Estimated by a model fitted to DFT

compound; functional; remark; work of separation [J/m^2]
TbAs(100) deposited on FeAs₂(010); ML-estimated r2SCAN+rVV10; this method failed a lab check: work of separation; 0.79
Ni₂Ge(101) deposited on hexagonal Co(0001); ML-estimated r2SCAN+rVV10; -; 3.63
Mn₂Au(110) deposited on TeO₃(0001); ML-estimated r2SCAN+rVV10; this method failed a lab check: work of separation; 4.68
RuAl(110)/YSi(010); ML-estimated r2SCAN+rVV10; this method has passed no lab check, and failed one on pairs that react; 2.84
Cu₂ZnGeS₄(001) deposited on InNbO₄(110); ML-estimated r2SCAN+rVV10; -; 0.68
R-3m Y2C(0001) on P63/mcm Ta5N6(0001); ML-estimated r2SCAN+rVV10; -; 1.95
Os(0001)/BeAl₂O₄(100); ML-estimated r2SCAN+rVV10; this method failed a lab check: a work of adhesion's change between two substrates; 1.57
CaAg(010) deposited on PbI₂(0001) [4H polytype]; ML-estimated r2SCAN+rVV10; this method failed a lab check: work of separation; 0.72